Predictions of a model fitted to DFT for materials that may not exist (not simulated directly)

Q: What does ML-r2SCAN shifted to the HSE06 gap give for Li2MgSc4Si8O24 (C2/m)?
A: The birefringence at long wavelengths is 0.03.

Task: estimate the ML-r2SCAN shifted to the HSE06 gap result for CaMoO₄ (P2/c).
Answer: birefringence at long wavelengths 0.13

Q: What does ML-r2SCAN+rVV10 shifted to the HSE06 gap give for HfAlGe3Te9Au (Cmcm)?
A: The birefringence at long wavelengths is 0.5.

Q: What does ML-r2SCAN shifted to the HSE06 gap give for ZnP2 (P1)?
A: The birefringence at long wavelengths is 0.14.